Compound  Theory  Remark  Result
gallium nitride/InxAl1−xN (x = 0.3125) heterojunction on a (0001) AlN substrate  ML-HSE06 + SOC  this method failed a lab check  CBO (In0.3125Al0.6875N relative to GaN) -0.3 eV
InxGa1−xAs (x = 0.5625)/silicon heterojunction on a (001) GaSb substrate  ML-HSE06 + SOC  this method failed a lab check  CBO (Si relative to In0.5625Ga0.4375As) -0.1 eV
Si/Al0.5625Ga0.4375As0.75P0.25 on AlP(001)  ML-HSE06 + SOC  this method failed a lab check  CBO (Al0.5625Ga0.4375As0.75P0.25 relative to Si) 0.3 eV
AlxGa1−xAs (x = 0.8125)/zinc selenide heterojunction on a (001) InAs0.5P0.5 substrate  ML-HSE06 + SOC  this method failed a lab check  CBO (ZnSe relative to Al0.8125Ga0.1875As) -0.2 eV
InxAl1−xP (x = 0.75)/GaAs1−xPx (x = 0.125) heterojunction on a (001) Si substrate  ML-HSE06 + SOC  this method failed a lab check  CBO (GaAs0.875P0.125 relative to In0.75Al0.25P) 0.1 eV
In0.0625Al0.625Ga0.3125As/In0.25Ga0.75As0.3125P0.6875 heterojunction on a (001) GaAs substrate  ML-HSE06 + SOC  this method failed a lab check  CBO (In0.25Ga0.75As0.3125P0.6875 relative to In0.0625Al0.625Ga0.3125As) -0.1 eV
Al0.3125Ga0.6875As0.8125P0.1875/In0.3125Ga0.6875P on GaAs(001)  ML-HSE06 + SOC  this method failed a lab check  CBO (In0.3125Ga0.6875P relative to Al0.3125Ga0.6875As0.8125P0.1875) -0.1 eV
Al0.5625Ga0.4375P0.6875Sb0.3125/In0.25Al0.75As0.25P0.75 heterojunction on a (001) GaAs substrate  ML-HSE06 + SOC  this method failed a lab check  CBO (In0.25Al0.75As0.25P0.75 relative to Al0.5625Ga0.4375P0.6875Sb0.3125) -0.2 eV
In0.25Al0.3125Ga0.4375N/zinc oxide heterojunction on a (0001) AlN substrate  ML-HSE06 + SOC  this method failed a lab check  CBO (ZnO relative to In0.25Al0.3125Ga0.4375N) -0.1 eV
InxGa1−xSb (x = 0.125)/Al0.875Ga0.125As0.4375Sb0.5625 heterojunction on a (001) GaSb substrate  ML-HSE06 + SOC  this method failed a lab check  CBO (Al0.875Ga0.125As0.4375Sb0.5625 relative to In0.125Ga0.875Sb) 0.3 eV
InAs0.375P0.3125Sb0.3125/In0.875Ga0.125As0.5625P0.4375 heterojunction on a (110) GaP substrate  ML-HSE06 + SOC  this method failed a lab check  CBO (In0.875Ga0.125As0.5625P0.4375 relative to InAs0.375P0.3125Sb0.3125) 0.3 eV
In0.25Al0.75As/In0.125Al0.625Ga0.25As0.375Sb0.625 on GaAs0.625Sb0.375(110)  ML-HSE06 + SOC  this method failed a lab check  CBO (In0.125Al0.625Ga0.25As0.375Sb0.625 relative to In0.25Al0.75As) 0.0 eV
HgxMg1−xSe (x = 0.6875)/Cd0.375Mg0.625S0.4375Se0.5625 heterojunction on a (001) MgTe substrate  ML-HSE06 + SOC  this method failed a lab check  CBO (Cd0.375Mg0.625S0.4375Se0.5625 relative to Hg0.6875Mg0.3125Se) 1.2 eV
Si/GaAs on GaP0.9375Sb0.0625(001)  ML-HSE06 + SOC  this method failed a lab check  CBO (GaAs relative to Si) 0.6 eV
In0.625Al0.25Ga0.125As/In0.3125Al0.6875As on InP(110)  ML-HSE06 + SOC  this method failed a lab check  CBO (In0.3125Al0.6875As relative to In0.625Al0.25Ga0.125As) 0.5 eV
InP/In0.625Ga0.375As0.125P0.875 on GaSb(001)  ML-HSE06 + SOC  this method failed a lab check  CBO (In0.625Ga0.375As0.125P0.875 relative to InP) 0.0 eV
GaAs1−xPx (x = 0.875)/Hg0.625Mg0.375Se0.75Te0.25 heterojunction on a (001) InAs0.4375P0.5625 substrate  ML-HSE06 + SOC  this method failed a lab check  CBO (Hg0.625Mg0.375Se0.75Te0.25 relative to GaAs0.125P0.875) -0.5 eV
Al0.0625Ga0.9375As0.5625Sb0.4375/In0.125Ga0.875As0.3125Sb0.6875 on InP(110)  ML-HSE06 + SOC  this method failed a lab check  CBO (In0.125Ga0.875As0.3125Sb0.6875 relative to Al0.0625Ga0.9375As0.5625Sb0.4375) 0.1 eV
InxAl1−xP (x = 0.6875)/GaAs1−xPx (x = 0.3125) heterojunction on a (110) GaAs substrate  ML-HSE06 + SOC  this method failed a lab check  CBO (GaAs0.6875P0.3125 relative to In0.6875Al0.3125P) -0.1 eV
In0.75Al0.25As0.1875P0.8125/AlAs1−xPx (x = 0.875) heterojunction on a (110) GaAs substrate  ML-HSE06 + SOC  this method failed a lab check  CBO (AlAs0.125P0.875 relative to In0.75Al0.25As0.1875P0.8125) -0.2 eV
Si1−xGex (x = 0.96875)/Si1−xGex (x = 0.46875) heterojunction on a (001) Si0.375Ge0.625 substrate  ML-HSE06 + SOC  this method failed a lab check  CBO (Si0.53125Ge0.46875 relative to Si0.03125Ge0.96875) -0.3 eV
AlAs1−xSbx (x = 0.875)/InxGa1−xSb (x = 0.0625) heterojunction on a (001) InAs substrate  ML-HSE06 + SOC  this method failed a lab check  CBO (In0.0625Ga0.9375Sb relative to AlAs0.125Sb0.875) -0.4 eV
aluminum nitride/InxAl1−xN (x = 0.3125) heterojunction on a (0001) GaN substrate  ML-HSE06 + SOC  this method failed a lab check  CBO (In0.3125Al0.6875N relative to AlN) -1.5 eV
germanium/Al0.1875Ga0.8125As0.75Sb0.25 heterojunction on a (110) Ge substrate  ML-HSE06 + SOC  this method failed a lab check  CBO (Al0.1875Ga0.8125As0.75Sb0.25 relative to Ge) 0.2 eV
In0.9375Al0.0625As0.1875P0.8125/In0.875Ga0.125As0.6875P0.3125 heterojunction on a (001) InP substrate  ML-HSE06 + SOC  this method failed a lab check  CBO (In0.875Ga0.125As0.6875P0.3125 relative to In0.9375Al0.0625As0.1875P0.8125) -0.3 eV
In0.1875Al0.0625Ga0.75As/GaAs0.125P0.875 on GaAs(001)  ML-HSE06 + SOC  this method failed a lab check  CBO (GaAs0.125P0.875 relative to In0.1875Al0.0625Ga0.75As) 0.2 eV
MgS1−xSex (x = 0.625)/In0.3125Al0.3125Ga0.375Sb heterojunction on a (001) AlSb substrate  ML-HSE06 + SOC  this method failed a lab check  CBO (In0.3125Al0.3125Ga0.375Sb relative to MgS0.375Se0.625) -0.1 eV
In0.3125Ga0.6875As0.5P0.5/In0.375Al0.625As0.625Sb0.375 heterojunction on a (001) GaSb substrate  ML-HSE06 + SOC  this method failed a lab check  CBO (In0.375Al0.625As0.625Sb0.375 relative to In0.3125Ga0.6875As0.5P0.5) 0.6 eV
In0.6875Al0.0625Ga0.25As/InAs1−xPx (x = 0.8125) heterojunction on a (001) GaP substrate  ML-HSE06 + SOC  this method failed a lab check  CBO (InAs0.1875P0.8125 relative to In0.6875Al0.0625Ga0.25As) 0.1 eV
In0.375Al0.625As0.375P0.625/InAs on In0.375Al0.625As(001)  ML-HSE06 + SOC  this method failed a lab check  CBO (InAs relative to In0.375Al0.625As0.375P0.625) -0.8 eV
AlxGa1−xAs (x = 0.4375)/In0.125Al0.6875Ga0.1875As heterojunction on a (001) InP substrate  ML-HSE06 + SOC  this method failed a lab check  CBO (In0.125Al0.6875Ga0.1875As relative to Al0.4375Ga0.5625As) 0.1 eV
InxGa1−xN (x = 0.1875)/zinc oxide heterojunction on a (10−10) Al0.1875Ga0.8125N substrate  ML-HSE06 + SOC  this method failed a lab check  CBO (ZnO relative to In0.1875Ga0.8125N) 0.1 eV